| formula | symmetry | method | remark | minimum lattice thermal conductivity κ_min [W/m-K] |
|---|---|---|---|---|
| hafnium palladium boride (HfPd3B2) | P6/mmm | ML-r²SCAN | probably metallic, and in good metals electrons carry most of the heat | 1.1 |
| YAuGeO5 | Pbam | ML-r²SCAN | - | 1.2 |
| zirconium tantalum chromium antimonide (ZrTaCrSb2) | C2/m | ML-r²SCAN | probably metallic, and in good metals electrons carry most of the heat | 0.67 |
| intermetallic Sc2TiLa3 | Cmmm | ML-r²SCAN | probably metallic, and in good metals electrons carry most of the heat | 0.43 |